Surrogate-model predictions

P4<sub>2</sub>/mnm CrO<sub>2</sub>(101) on a R-3m Ti<sub>8</sub>C<sub>5</sub>(0001) substrate was studied in estimated r²SCAN+rVV10, where its work per unit area to separate the interface into two free surfaces equals 5.35 J m-2.

Within estimated r²SCAN+rVV10, Cmc2<sub>1</sub> Mg<sub>2</sub>PN<sub>3</sub>(100) on a R-3 ZnPtF<sub>6</sub>(01-12) substrate is found to have a work per unit area to separate the interface into two free surfaces of 1.32 J m-2.

Within estimated r²SCAN+rVV10, Fm-3m La(111) on a C2/m Ni<sub>3</sub>Sn<sub>4</sub>(001) substrate is found to have a work per unit area to separate the interface into two free surfaces of 2.44 J m-2.

P6<sub>3</sub>/mmc Ti<sub>3</sub>Al(0001) on an I4/mmm HfH<sub>2</sub>(101) substrate was studied in estimated r²SCAN+rVV10, where its work per unit area to separate the interface into two free surfaces equals 3.4 J m-2.

Within estimated r²SCAN+rVV10, Pnma MoGe<sub>2</sub>(001) on a P4/mbm Ta<sub>3</sub>B<sub>2</sub>(100) substrate is found to have a work per unit area to separate the interface into two free surfaces of 5.75 J m-2.

Within estimated r²SCAN+rVV10, Pm-3m HfIr<sub>3</sub>(100) on a P-4m2 Si<sub>3</sub>Ge(110) [diamond structure (100)] substrate (remark: this method failed a lab check: work of separation) is found to have a work per unit area to separate the interface into two free surfaces of 5.27 J m-2.

I4/mmm In(001) on a Pa-3 PtAs<sub>2</sub>(110) substrate was studied in estimated r²SCAN+rVV10 (remark: this method failed a lab check: work of separation), where its work per unit area to separate the interface into two free surfaces equals 1.82 J m-2.

Within estimated r²SCAN+rVV10, Pa-3 SrN<sub>2</sub>O<sub>6</sub>(100) on a Pnma GdGaO<sub>3</sub>(100) substrate is found to have a work per unit area to separate the interface into two free surfaces of 0.98 J m-2.